# Surrogate-model predictions for known or invented materials

With ML-DFT-r2SCAN, we obtain for a trigonal PbSnTeO6(10-10) slab (space group #163) an ionization potential of 6.43 eV.

With ML-r2SCAN+rVV10, we obtain for an orthorhombic Ag2HgSiS4(010) slab (space group #31) an ionization potential of 5.65 eV.

With ML-DFT-r2SCAN, we obtain for the (210) surface of Cs8AsP3Pb4 (space group P4/mcc) an ionization potential of 1.83 eV.

With ML-r2SCAN+rVV10, we obtain for a tetragonal Rb4GaBr5(101) slab (space group #79) an ionization potential of 5.20 eV.

With ML-r2SCAN+rVV10, we obtain for a trigonal BaCe2N4H2(0001) slab (space group #164) an ionization potential of 2.39 eV.

With ML-r2SCAN+rVV10, we obtain for a tetragonal Ca(SbF6)2(001) slab (space group #115) an ionization potential of 10.27 eV.

With ML-DFT-r2SCAN, we obtain for an orthorhombic InSn2I5(110) slab (space group #63) an ionization potential of 5.68 eV.

Calculations on a monoclinic Na2FeAtO6(10-1) slab (space group #14) with ML-r2SCAN+U yield an ionization potential of 6.20 eV.

With ML-DFT-r2SCAN, we obtain for the (112) surface of LiAlSe2 (space group I-42d) an ionization potential of 5.99 eV.

With ML-r2SCAN+rVV10, we obtain for a triclinic Hg(PF6)I(10-1) slab (space group #1) an ionization potential of 7.63 eV.

Calculations on an orthorhombic AlCoP2O8(010) slab (space group #70) with ML-DFT-r2SCAN yield an ionization potential of 8.19 eV.

With ML-r2SCAN+U, we obtain for a trigonal NdGeTaO6(0001) slab (space group #149) (remark: 4f levels left out) an ionization potential of 5.10 eV.

With ML-DFT-PBEsol, we obtain for a triclinic Be2AlCuHg2Se6(10-2) slab (space group #2) an ionization potential of 5.44 eV.

With ML-r2SCAN+rVV10, we obtain for a rhombohedral KLaTe2(10-14) slab (space group #166) an ionization potential of 4.86 eV.

With ML-r2SCAN+rVV10, we obtain for the (111) face of cubic magnesium selenide (MgSe) (space group #223) an ionization potential of 6.01 eV.

Calculations on a triclinic YCuMgSe3(10-4) slab (space group #2) with ML-DFT-r2SCAN yield an ionization potential of 4.96 eV.

Calculations on the (11-21) face of trigonal lead(IV) oxide (PbO2) (space group #164) with ML-DFT-r2SCAN yield an ionization potential of 7.59 eV.

Calculations on a monoclinic Ga2RhGeSbO8(100) slab (space group #5) with ML-DFT-r2SCAN yield an ionization potential of 5.54 eV.

Calculations on an orthorhombic RaMgH4(010) slab (space group #63) with ML-DFT-r2SCAN yield an ionization potential of 5.01 eV.

Calculations on a trigonal CsRb2YNb2O8(0001) slab (space group #164) with ML-DFT-r2SCAN yield an ionization potential of 6.18 eV.

With ML-r2SCAN+U, we obtain for the (110) surface of SnMnW4O10 (space group P42/nbc) an ionization potential of 4.97 eV.

Calculations on a tetragonal Ga4GeSb2Te(102) slab (space group #121) with ML-r2SCAN+rVV10 yield an ionization potential of 4.82 eV.

Calculations on the (001) surface of K2Zn3Te4 (space group Ibam) with ML-r2SCAN+rVV10 yield an ionization potential of 3.08 eV.

Calculations on a tetragonal Ga2GeO5(001) slab (space group #141) with ML-DFT-r2SCAN yield an ionization potential of 7.94 eV.

Calculations on a triclinic C14H11N2O11Tb(110) slab (space group #2) with ML-r2SCAN+rVV10 (remark: 4f levels left out) yield an ionization potential of 6.56 eV.

Calculations on a trigonal GaAl8N9(11-20) slab (space group #156) with ML-DFT-r2SCAN yield an ionization potential of 5.74 eV.

With ML-r2SCAN+rVV10, we obtain for a trigonal HgTc2O8(10-13) slab (space group #164) an ionization potential of 8.66 eV.

Calculations on the (001) surface of Cu2CaGeO4 (space group C2/c) with ML-DFT-r2SCAN yield an ionization potential of 4.50 eV.

With ML-DFT-r2SCAN, we obtain for a trigonal YIn2N3(0001) slab (space group #164) an ionization potential of 5.14 eV.

With ML-r2SCAN+rVV10, we obtain for a monoclinic Ag2MgSnTe2S2(11-1) slab (space group #5) an ionization potential of 5.64 eV.

With ML-r2SCAN+rVV10, we obtain for the (113) surface of Cs2Pd3Se4 (space group Fmmm) an ionization potential of 4.14 eV.

Calculations on the (0001) surface of Ta2SO6 (space group P-31m) with ML-r2SCAN+U+rVV10 yield an ionization potential of 6.85 eV.